Estimates, from a fitted model

Importantly, the ML-estimated band gap energy of Hg3AgPS6 is 1.37 electronvolts.
Importantly, the ML-estimated band gap energy of P-3m1 Cs₃Bi₀.₆₄Sb₁.₃₆Cl₉ is 2.84 electronvolts.